# Neural-network predictions for materials that may not exist (not simulated directly)

Q: What does ML-DFT-r2SCAN give for silver strontium tantalum oxide (AgSr3TaO6) [No. 167]?
A: The strongest infrared line's intensity is 2194 km/mol.

Task: estimate the ML-DFT-r2SCAN result for ordered Ba0.5Ca0.5Ga [No. 63].
Answer: unscreened plasma energy of free electrons 1.48 eV

Task: estimate the ML-r²SCAN+rVV10 result for Al4Cr2Te6PSe6N [No. 15].
Answer: cohesive energy 3.72 eV/atom

Q: What does ML-DFT-r2SCAN give for PtCu5 [Cmmm]?
A: The longitudinal sound speed is 4.71 km/s.

Q: What does ML-r²SCAN+U give for MgZrV2O6 [P1]?
A: The highest phonon frequency is 716 cm-1.

Q: What does ML-DFT-r2SCAN give for Rb2LuIO6 [No. 225]?
A: The estimated least direct gap is 2.52 eV.

Task: estimate the ML-DFT-HSE06 result for nickel carbonate [No. 44].
Answer: magnetisation 0.000 T

Q: What does ML-DFT-r2SCAN give for KCa12Si4O18(TeO4)2F [No. 166]?
A: The mean longitudinal polar phonon is 58.3 meV.